Pm-3m LiTl(111) on R-3c FeBO3(0001)
functional: ML-r2SCAN+rVV10
interface dipole: -3.20 eV

MnAlGa₇Ru₂ (space group R3m, no. 160)
functional: ML-r2SCAN meta-GGA
distance to the next valence band: 0.079 eV